ML-r²SCAN+U predicts that MgMnTeO$_6$ (P-31c, #163) has a K$_0$ of 138 GPa. ML-r²SCAN+rVV10 predicts that amorphous silicon boron aluminum oxynitride (B/(Si+B+Al) = 0.23, Al/(Si+B+Al) = 0.14, N/(N+O) = 0.85) (remark: a learned potential made the glass) has a Young modulus of 217 GPa.